Estimates from a network trained on simulations for real and hypothetical materials (not first-principles results)

TiB₂/ZnTe(001) Schottky contact by ML-r2SCAN with HSE06 band edges (remark: this method failed a lab check) => electron barrier 1.13 eV
LaGa2Ti10 (Fmmm) by ML-DFT (r2SCAN) => predicted band gap 0.00 eV